Rough figures, taken from calculations and perturbed at random.

If approximate r2SCAN is used for Al migration by the interstitial mechanism in Si2N2O (Cmc21, orthorhombic, charge +3), the resulting migration barrier (along [0 0 1]) is about 0.59 eV.
This section concerns the P-on-Si substitution with 6 Ti and 2 Si neighbours in the film of the a-Ti0.50Si0.50-on-Si contact (site 13, sample 6), whose shift of the electron barrier in approximate HSE06 + spin-orbit coupling is 0.18 eV.
Going by approximate r2SCAN, the segregation energy per defect for a Σ5(310) grain boundary in Mo with C in hole 1 and C in hole 2 and O for its tight atom should be -1.4 eV.
The approximate HSE06 result for the segregation energy (from the interior of GaAs) of interstitial H at the AlAs/GaAs(001) interface (areal density 1.56 × 10¹⁴ cm⁻²) (remark: a nearly equal site gives another shift) is -0.13 eV.
For the transition level below conduction band (0/-1) for an oxygen–nitrogen defect pair (O(P)–N(P)) in InP, the approximate HSE06 value is 0.8 eV.
Entry for 1L-WTeSe/1L-Mo0.25W0.75Se2: approximate r2SCAN+rVV10 with HSE06 band edges electron barrier from the lower sheet into the upper = about -0.5 eV.
The table lists the approximate HSE06 (VASP, unrelaxed) shift of the electron barrier for Se for Si in plane 3 (site 2, with 1 Ge and 3 Si as neighbours) at a contact of amorphous Ti0.33(Si,Ge)0.67 on Si0.5Ge0.5, sample 4 as -0.4 eV.
Approximate HSE06 | migration of the potassium interstitial in ordered Hf0.5Zr0.5O2 (Pc, ordered ferroelectric, q = +1) | migration barrier (along [0 0 1]) | about 1.5 eV
As for B in place of Ge or Si at the interface of Si0.5Ge0.5 on Ge(001) (1.55×10¹⁴ per cm²) (remark: the alloy is an ordered stand-in), the segregation energy (from the interior of Si0.5Ge0.5) with approximate HSE06 comes out at about -0.1 eV.
Approximate HSE06 | Zr migration by the interstitial mechanism in SiO2 (P3221, α-quartz, charge +2, unpaired electrons: 2) | migration barrier (along [0 0 1]) | about 0.07 eV
System: the In0.4375Ga0.5625As0.6875Sb0.3125–Al0.4375Ga0.5625As0.0625Sb0.9375 heterointerface on a (001) InAs substrate; functional: approximate HSE06 + spin-orbit coupling; hole barrier from the first layer into the second: about -0.02 eV.
In the approximate r2SCAN description of interstitial Na at the Si/Si0.75Ge0.25(001) interface (areal density 1.66 × 10¹⁴ cm⁻²) (remark: the alloy is an ordered stand-in), the segregation energy (from the interior of Si0.75Ge0.25) is about 0.06 eV.
Note on F-43m BAs(111)B on I41/amd ZrSiO4(100): conduction offset (film less substrate) with approximate r2SCAN+rVV10 with HSE06 band edges is about 0.0 eV.
In the approximate HSE06 description of migration of the titanium interstitial in Ge (q = +1, unpaired electrons: 3), the migration barrier (in all three dimensions) is 1.4 eV.
Approximate HSE06 transition level above valence band (+1/-1) for an oxygen–antimony defect pair (O(i)–Sb(Si)) in zinc blende Si0.5Ge0.5 (F-43m, ordered alloy): about 0.8 eV.
The approximate r2SCAN+rVV10 with HSE06 band edges data give the electron barrier from the lower sheet into the upper for 1L-HfS2/1L-MgAl2Se4 as -1.98 eV.
